{"compound": "AcScO3", "space_group": "Pnma", "method": "ML-r2SCAN meta-GGA", "estimated minimum direct band gap [eV]": 4.77}
{"compound": "CsAg2LiBr4", "space_group": "Cmcm, orthorhombic", "method": "ML-r2SCAN+rVV10", "estimated minimum direct band gap [eV]": 2.69}
{"compound": "K2U3RuO12", "space_group": "P1", "method": "ML-HSE06 hybrid DFT", "estimated minimum direct band gap [eV]": 2.19}
{"compound": "K4ZrGa3Se8", "space_group": "P4_2/nmc, tetragonal", "method": "ML-HSE06 hybrid DFT", "estimated minimum direct band gap [eV]": 1.57}
{"compound": "RbNiO2", "space_group": "P-1, triclinic", "method": "ML-r2SCAN+U", "estimated minimum direct band gap [eV]": 1.45}
{"compound": "Pu3Pd2Pt10Br40", "space_group": "P2_1/c, monoclinic", "method": "ML-HSE06 hybrid DFT", "estimated minimum direct band gap [eV]": 1.25}
{"compound": "HfI2Cl2", "space_group": "P2/c, monoclinic", "method": "ML-HSE06 hybrid DFT", "estimated minimum direct band gap [eV]": 3.39}
{"compound": "YGaF6", "space_group": "P42/m", "method": "ML-r2SCAN meta-GGA", "estimated minimum direct band gap [eV]": 7.54}
{"compound": "NiH(OH)", "space_group": "Cmc21", "method": "ML-r2SCAN+rVV10", "estimated minimum direct band gap [eV]": 1.47}
{"compound": "Mg6B4C4O7", "space_group": "P2_1, monoclinic", "method": "ML-GGA-PBEsol", "estimated minimum direct band gap [eV]": 1.66}
{"compound": "NaCaYWO6", "space_group": "F-43m, cubic", "method": "ML-HSE06 hybrid DFT", "estimated minimum direct band gap [eV]": 3.98}
{"compound": "Cd3Sn3P4", "space_group": "P1, triclinic", "method": "ML-r2SCAN+rVV10", "estimated minimum direct band gap [eV]": 0.39}
{"compound": "W2TeO8", "space_group": "Cm", "method": "ML-r2SCAN+U+rVV10", "estimated minimum direct band gap [eV]": 3.11}
{"compound": "Cu7P10", "space_group": "Fdd2", "method": "ML-HSE06 hybrid DFT", "estimated minimum direct band gap [eV]": 1.62}
{"compound": "Gd2ReBrO2", "space_group": "P222_1, orthorhombic", "method": "ML-r2SCAN+rVV10", "estimated minimum direct band gap [eV]": 0.62}
{"compound": "Al3NO3", "space_group": "P2_1/c, monoclinic", "method": "ML-HSE06 hybrid DFT", "estimated minimum direct band gap [eV]": 5.47}